| compound | symmetry | functional | largest site-resolved magnetic moment [Bohr magnetons] |
|---|---|---|---|
| Zn$_6$Mn$_3$Hf$_4$ | R$\bar{3}$m, No. 166 | ML-DFT (r2SCAN) | 3.48 |